Estimated by a model fitted to DFT

Formula & Functional & Remark & Work of separation [J/m²] \\
\hline
Sn(100) (I4$_{1}$/amd) on Co(111) (Fm$\bar{3}$m) & ML-estimated r2SCAN+rVV10 & - & 2.75 \\
LuRh$_{2}$(110) (Fd$\bar{3}$m) on LiPb(10$\bar{1}$1) (R$\bar{3}$m) & ML-estimated r2SCAN+rVV10 & - & 2.58 \\
Fd-3m YPt2(111) on Fm-3m Yb(100) & ML-estimated r2SCAN+rVV10 & - & 3.02 \\
Fm-3m HoTe(100) on Pm-3m LuPd(100) & ML-estimated r2SCAN+rVV10 & - & 1.76 \\
Ta$_{2}$N(0001) (P$\bar{3}$1m) on GaN(100) (F$\bar{4}$3m) & ML-estimated r2SCAN+rVV10 & this method failed a lab check: work of separation & 5.79 \\
V$_{3}$B$_{2}$(201) (P4/mbm) on SiO$_{2}$(01$\bar{1}$1) (P3$_{2}$21) & ML-estimated r2SCAN+rVV10 & this method failed a lab check: work of separation & 2.37 \\
Gd$_{2}$BiO$_{2}$(001) (I4/mmm) on SbI$_{3}$(0001) (R$\bar{3}$) & ML-estimated r2SCAN+rVV10 & this method failed a lab check: work of separation & 1.93 \\
Ti$_{5}$Al$_{2}$C$_{3}$(0001) (R$\bar{3}$m) on CaZn$_{2}$As$_{2}$(10$\bar{1}$1) (P$\bar{3}$m1) & ML-estimated r2SCAN+rVV10 & this method failed a lab check: work of separation & 2.26 \\
CoSb$_{3}$(110) (Im$\bar{3}$) on ZnTe(110) (F$\bar{4}$3m) & ML-estimated r2SCAN+rVV10 & - & 0.87 \\
Cu$_{2}$CdSiTe$_{4}$(001) (I$\bar{4}$2m) on SmSF(001) (P4/nmm) & ML-estimated r2SCAN+rVV10 & - & 0.41 \\
Fm-3m ScS(100) on Cmcm ZrGe2(001) & ML-estimated r2SCAN+rVV10 & - & 1.61 \\
MoO$_{2}$(100) (P2$_{1}$/c) on FePt(001) (P4/mmm) & ML-estimated r2SCAN+rVV10 & - & 2.36 \\
Li(110) on an α-cristobalite-type SiO$_{2}$(111) substrate & ML-estimated r2SCAN+rVV10 & this method failed a lab check: a work of adhesion's change between two substrates & 1.44 \\
TiRe(100) (Pm$\bar{3}$m) on Ni$_{3}$Sn$_{4}$(20$\bar{1}$) (C2/m) & ML-estimated r2SCAN+rVV10 & - & 3.87 \\
Cu$_{3}$Au(111) on a 4H-type SiC(10$\bar{1}$0) substrate & ML-estimated r2SCAN+rVV10 & this method failed its lab check & 2.63 \\
Sc$_{3}$InN(110) (Pm$\bar{3}$m) on KF(100) (Fm$\bar{3}$m) & ML-estimated r2SCAN+rVV10 & this method failed a lab check: work of separation & 0.79 \\
Pm-3m NbIr3(111) on Pm-3m YMg(111) & ML-estimated r2SCAN+rVV10 & - & 3.65 \\
P6422 TaSi2(0001) on P63mc PbI2(0001) [4H polytype] & ML-estimated r2SCAN+rVV10 & this method failed a lab check: work of separation & 0.82 \\
PdCoO$_{2}$(01$\bar{1}$2) (R$\bar{3}$m) on Sr$_{2}$ZnN$_{2}$(110) (I4/mmm) & ML-estimated r2SCAN+rVV10 & this method failed a lab check: work of separation & 1.37 \\
TiN(100) (Fm$\bar{3}$m) on Ir$_{4}$Si$_{5}$(001) (P2$_{1}$/m) & ML-estimated r2SCAN+rVV10 & - & 2.23 \\
SiO$_{2}$(001) (I$\bar{4}$2d) on NaYS$_{2}$(10$\bar{1}$4) (R$\bar{3}$m) & ML-estimated r2SCAN+rVV10 & - & 1.23 \\
Ti(10$\bar{1}$0) (P6$_{3}$/mmc) on NbTe$_{2}$(10$\bar{1}$) (C2/m) & ML-estimated r2SCAN+rVV10 & - & 2.2 \\
Fm-3m NbC(100) on Pn-3m SiC2N4(100) & ML-estimated r2SCAN+rVV10 & this method failed a lab check: work of separation & 1.07 \\
CdS(111)A (F$\bar{4}$3m) on CaAgAs(10$\bar{1}$0) (P$\bar{6}$2m) & ML-estimated r2SCAN+rVV10 & - & 1.26 \\
Pr(0001) (P6$_{3}$/mmc) on Co$_{2}$AlSi$_{2}$(0001) (P$\bar{3}$m1) & ML-estimated r2SCAN+rVV10 & - & 3.73 \\
Tl(0001) on an YF$_{3}$(111) substrate & ML-estimated r2SCAN+rVV10 & this method failed a lab check: a work of adhesion's change between two substrates & 0.37 \\
W(110) (Im$\bar{3}$m) on WC(10$\bar{1}$0) (P$\bar{6}$m2) & ML-estimated r2SCAN+rVV10 & - & 5.9 \\
Al(001) on a zinc blende-type SiC(110) substrate & ML-estimated r2SCAN+rVV10 & this method failed its lab check & 2.58 \\
ZrNi$_{3}$(10$\bar{1}$0) (P6$_{3}$/mmc) on VN(100) (Fm$\bar{3}$m) & ML-estimated r2SCAN+rVV10 & - & 2.82 \\
Mg(0001) (P6$_{3}$/mmc) on CoSn$_{2}$(100) (I4/mcm) & ML-estimated r2SCAN+rVV10 & - & 1.51 \\
ZnSe(110) (F$\bar{4}$3m) on LiO(10$\bar{1}$2) (P6$_{3}$/mmc) & ML-estimated r2SCAN+rVV10 & - & 0.7 \\
Pm-3m SmRh(100) on R-3m Ba2NF(10-14) & ML-estimated r2SCAN+rVV10 & this method failed a lab check: work of separation & 1.66 \\